At the ML-r²SCAN level, the (110) surface of AlCrTaO6 (P42nm) (from the bulk band edges) shows an ionization potential (IP) of 6.82 eV.

According to ML-r2SCAN+rVV10 with HSE06 band edges, P4_2/mnm RuO2(110) deposited on Pn-3m SiC2N4(111) (remark: this method failed a lab check) has a φBn of 3.91 eV.

At the ML-r2SCAN+rVV10 level, amorphous Nb54Bi33Ti13 oxide (remark: a learned potential made the glass) shows a volumetric mass density of 5.83 g cm⁻³.

At the ML-r2SCAN+rVV10 level, the lithium silver iodide Li2AgI3 (Cc) shows a predicted VBM–CBM gap of 3.57 eV.

At the ML-r²SCAN level, a (130)-oriented surface of copper tantalum oxide CuTa2O6 (Pbcn) shows a hydrogen adsorption energy calculated with the r²SCAN functional of -0.86 eV.

According to ML-r²SCAN, the Re-Fe compound ReFe3 (P6_3/mmc) has a predicted VBM–CBM gap of 0.00 eV.

According to ML-r2SCAN with hybrid band edges, after melting in r2SCAN, the a-Zr0.7Si0.3O2/GaAs insulator-semiconductor interface (remark: this method failed a lab check) has a CBM of the insulator relative to the semiconductor of 2.00 eV.

At the ML-r2SCAN+rVV10 level, F-43m BP(110) on a Pm-3m YB6(110) substrate (remark: this method failed a lab check) shows a work of separation W_sep of 2.36 J m-2.

According to ML-r²SCAN, GeS2 (I2_13) has a G of 7.8 GPa.

At the ML-r²SCAN level, amorphous Nb0.94W0.06Ox (remark: a learned potential made the glass) shows a static dielectric constant ε0 of 23.0.

According to ML-r²SCAN, Tl in the Rh matrix (T = 750 K) has a free energy of solute segregation to grain boundaries of -0.79 eV.

According to ML-HSE06, K2Rb2Pr2Se3S4 (Cmc21) (remark: 4f levels left out) has a predicted VBM–CBM gap of 1.81 eV.

At the ML-r2SCAN+rVV10 with HSE06 band edges level, R-3m YOF(0001) deposited on Pmn2_1 Cu2ZnSiS4(110) shows a VBM of the film relative to the substrate of -2.38 eV.

According to ML-r2SCAN+rVV10, a (110)-oriented surface of mercury zinc selenide HgZnSe2 (I-42d) (from the bulk band edges) has an ionization potential (IP) of 5.66 eV.

At the ML-r²SCAN level, amorphous silicon tantalum oxynitride (Si0.84Ta0.16O1.672N0.272) (remark: a learned potential made the glass) shows a predicted band gap Eg including band-tail states of 2.81 eV.

According to ML-r²SCAN, amorphous Si0.67Ti0.3Al0.03O1.98 (remark: a learned potential made the glass) has a ΔEf of -2.95 eV atom⁻¹.

According to ML-r²SCAN, a neutral Fe monovacancy (V_{Fe}) in Fe-Rh compound FeRh3 (Pm-3m) (in the iron-rich limit) has an E_form of 2.39 eV.

According to ML-r2SCAN with HSE06 band edges, a Sc2Pt/GaN(10-10) Schottky contact (remark: this method failed a lab check) has a φBn of 0.81 eV.

At the ML-HSE06 level, a Hf monovacancy (V_{Hf}) in scandium gallium hafnium oxide ScGaHfO5 (Pm) (remark: further charges may be stable) shows a charge-state transition level (+/0) referenced to the VBM of 1.22 eV.

According to ML-r2SCAN+U, the tantalum molybdenum oxide TaMoO4 (Cmmm) has a bulk modulus B0 of 224 GPa.

According to ML-HSE06 + SOC, a MgSe/Cd0.0625Mg0.9375S0.8125Se0.1875 heterostructure, coherently strained to (001)-oriented Zn0.6875Cd0.3125Se (remark: this method failed a lab check) has a CBM of the second layer relative to the first layer of -0.03 eV.

At the ML-r²SCAN level, a TiN/Ga2AsSb(001) Schottky contact shows a γ_int of 1.68 J m-2.

According to ML-r²SCAN, amorphous Si0.61P0.26Al0.13O2.06 (remark: a learned potential made the glass) has a static dielectric constant ε0 of 4.12.

At the ML-r²SCAN level, amorphous Fe0.73Ni0.18Hf0.09 (remark: a learned potential made the glass; the modulus is about 15% above a fully relaxed glass's) shows a Young's modulus of 139 GPa.